ML estimates for real and hypothetical materials:

TiSi$_{2}$(010) (Cmcm)/orthorhombic MoO$_{3}$(100) interface by ML-r²SCAN+rVV10 with HSE06 band edges (remark: this method failed a lab check) => electron Schottky barrier 0.2 eV
I4/m Zr5Te4(100) on Pn-3m SiC2N4(111) by ML-r²SCAN+rVV10 with HSE06 band edges (remark: this method failed a lab check) => electron Schottky barrier 2.4 eV
cubic ScPt$_{3}$(100)/tetragonal BaSe$_{3}$(001) interface by ML-r²SCAN+rVV10 with HSE06 band edges (remark: this method failed a lab check) => electron Schottky barrier 0.7 eV
tetragonal Ta$_{2}$Se(001)/tetragonal PtS(101) interface by ML-r²SCAN+rVV10 with HSE06 band edges (remark: this method failed a lab check) => electron Schottky barrier 0.6 eV